ML estimates for real and hypothetical materials (not calculations).

P63/mmc Zr3Al3C5(0001) on Fm-3m SrS(100)
functional: ML-r2SCAN+rVV10 with HSE06 band edges
remark: this method failed a lab check
Schottky barrier height for electrons: 0.32 eV

I4₁/amd yttrium disilicide (001)/Pmn2₁ AgCd₂GaS₄(100) interface, fit 2
functional: ML-r2SCAN+rVV10 with HSE06 band edges
remark: this method failed a lab check
Schottky barrier height for electrons: 0.55 eV

C2/m Pt₃Si(101̄)/I4̄2m copper cadmium germanium selenide (001) interface
functional: ML-r2SCAN+rVV10 with HSE06 band edges
remark: this method failed a lab check
Schottky barrier height for electrons: 0.15 eV

Im3̄m molybdenum(100)/Fd3̄m carbon(100) interface
functional: ML-r2SCAN+rVV10 with HSE06 band edges
remark: this method failed a lab check
Schottky barrier height for electrons: 4.19 eV

Pm3̄m LiTl(110)/P3̄m1 Ba₅Ta₄O₁₅(0001) interface
functional: ML-r2SCAN+rVV10 with HSE06 band edges
remark: this method failed a lab check
Schottky barrier height for electrons: 0.37 eV

P3̄m1 hafnium ditelluride (0001)/Pnma sodium magnesium fluoride (001) interface
functional: ML-r2SCAN+rVV10 with HSE06 band edges
remark: this method failed a lab check
Schottky barrier height for electrons: 4.39 eV

P6₃/mmc magnesium(0001)/R3̄c gallium oxide (0001) interface
functional: ML-r2SCAN+rVV10 with HSE06 band edges
remark: this method failed a lab check
Schottky barrier height for electrons: 0.30 eV

C2/m Nb₂Se(100)/Fm3̄m lead selenide (100) interface
functional: ML-r2SCAN+rVV10 with HSE06 band edges
remark: this method failed a lab check
Schottky barrier height for electrons: -0.28 eV

Pm3̄m ruthenium aluminide (110)/P2₁/c Ba₃P₁₄(010) interface
functional: ML-r2SCAN+rVV10 with HSE06 band edges
remark: this method failed a lab check
Schottky barrier height for electrons: 1.12 eV

Pmmn TaNi3(001) on Fd-3m La2Zr2O7(110)
functional: ML-r2SCAN+rVV10 with HSE06 band edges
remark: this method failed a lab check
Schottky barrier height for electrons: 1.95 eV

P6₃/mmc dihafnium sulfide (0001)/Pmc2₁ AlInN₂(010) [wurtzite (10-10)] interface
functional: ML-r2SCAN+rVV10 with HSE06 band edges
remark: this method failed a lab check
Schottky barrier height for electrons: 0.36 eV

Pnma trinickel boride (010)/F4̄3m gallium arsenide (110) interface
functional: ML-r2SCAN+rVV10 with HSE06 band edges
remark: this method failed a lab check
Schottky barrier height for electrons: 0.76 eV